Surrogate-model predictions

1. I4/mcm Cr5B3(001) on I4/mmm In(110): ML-estimated r²SCAN+rVV10 ideal work of separation (W_sep) 3.16 J/m2
2. Im3̄m Ta(110)/Pm3̄m Ba₃SnO(111) junction: ML-estimated r²SCAN+rVV10 ideal work of separation (W_sep) 2.14 J/m2
3. F4̄3m GaN(100)/P4mm PbTiO₃(100) junction: ML-estimated r²SCAN+rVV10 ideal work of separation (W_sep) 1.95 J/m2
4. P6₃/mmc Mo₂GaC(101̄2)/Pnma Ca₂Si(100) junction: ML-estimated r²SCAN+rVV10 (remark: this method failed a lab check: work of separation) ideal work of separation (W_sep) 1.94 J/m2
5. Fm-3m Li2S(110) on C2/m Ga2O3(100): ML-estimated r²SCAN+rVV10 ideal work of separation (W_sep) 0.8 J/m2
6. W(110) on HfSiO₄(101) (zircon type): ML-estimated r²SCAN+rVV10 (remark: this method failed a lab check: a work of adhesion's change between two substrates) separation work 1.67 J/m2
7. Cmcm NiB(010)/P6₃/mmc SrAgP(101̄2) junction: ML-estimated r²SCAN+rVV10 (remark: this method failed a lab check: work of separation) ideal work of separation (W_sep) 1.72 J/m2
8. P6₃22 Ni₃N(0001)/I4̄2m Cu₂ZnGeSe₄(001) junction: ML-estimated r²SCAN+rVV10 (remark: this method failed a lab check: work of separation) ideal work of separation (W_sep) 1.89 J/m2
9. P4̄m2 CdZnTe₂(112) [zincblende (110)]/Fm3̄m SrS(100) junction: ML-estimated r²SCAN+rVV10 ideal work of separation (W_sep) 0.29 J/m2
10. Pa3̄ PtAs₂(100)/R3̄m LiRhO₂(101̄4) junction: ML-estimated r²SCAN+rVV10 ideal work of separation (W_sep) 1.77 J/m2
11. Fm3̄m HoTe(100)/P6/mmm BaAg₅(0001) junction: ML-estimated r²SCAN+rVV10 ideal work of separation (W_sep) 1.26 J/m2
12. C2/m SrBi₂O₄(100)/Fm3̄m MgS(100) junction: ML-estimated r²SCAN+rVV10 ideal work of separation (W_sep) 0.36 J/m2
13. Fm3̄m Ag(111)/F4̄3m InAs(111)A junction: ML-estimated r²SCAN+rVV10 (remark: this method failed a lab check: work of separation) ideal work of separation (W_sep) 1.09 J/m2
14. Pm3̄m TmMg(100)/P2₁/c La₂Si₂O₇(011) junction: ML-estimated r²SCAN+rVV10 (remark: this method failed a lab check: work of separation) ideal work of separation (W_sep) 1.65 J/m2
15. Fd3̄m LaRu₂(111)/P6₃/mmc Zr₂N₂S(0001) junction: ML-estimated r²SCAN+rVV10 (remark: this method failed a lab check: work of separation) ideal work of separation (W_sep) 1.96 J/m2
16. P6/mmm YB2(10-10) on Pm-3m VIr3(100): ML-estimated r²SCAN+rVV10 ideal work of separation (W_sep) 6.09 J/m2
17. Ca(001) on Ti₂N(111) (anti-rutile type): ML-estimated r²SCAN+rVV10 (remark: this method has passed no lab check, and failed one on pairs that react) separation work 1.58 J/m2
18. P6₃/mmc NiSb(0001)/Fm3̄m TbN(100) junction: ML-estimated r²SCAN+rVV10 (remark: this method failed a lab check: work of separation) ideal work of separation (W_sep) 2.26 J/m2
19. P6/mmm YbSi₂(112̄0)/Im3̄m V(100) junction: ML-estimated r²SCAN+rVV10 ideal work of separation (W_sep) 3.6 J/m2
20. Fm-3m Ir(100) on F-43m GaAs(111)B: ML-estimated r²SCAN+rVV10 (remark: this method failed a lab check: work of separation) ideal work of separation (W_sep) 3.6 J/m2
21. Fd3̄m SrPd₂(110)/Pnma SrNbO₃(100) junction: ML-estimated r²SCAN+rVV10 ideal work of separation (W_sep) 1.99 J/m2
22. Pt(111) on YTaO₄(1̄11) (M′-fergusonite type): ML-estimated r²SCAN+rVV10 (remark: this method failed a lab check: a work of adhesion's change between two substrates) separation work 1.07 J/m2
23. Fm3̄m Al(100)/Fd3̄m LaRh₂(110) junction: ML-estimated r²SCAN+rVV10 ideal work of separation (W_sep) 3.54 J/m2
24. Pm-3m ScPt3(100) on Fm-3m Au(100): ML-estimated r²SCAN+rVV10 ideal work of separation (W_sep) 3.92 J/m2